These calculated values have been blurred a little, so none is exact.

The approximate r2SCAN prediction for the GB segregation energy at the energetically preferred site of Pd in the Au matrix (T = 750 K) is 0.28 eV.
Note that the approximate r2SCAN GB segregation energy at the energetically preferred site for Ni in the Rh matrix (T = 450 K) is about -0.13 eV.
What does approximate r2SCAN give for the GB segregation energy at the energetically preferred site of H in the Co matrix (T = 550 K)? about -0.4 eV.
The short answer is that the approximate r2SCAN GB segregation energy at the energetically preferred site for Tc in the Cu matrix (T = 500 K) is about -0.38 eV.
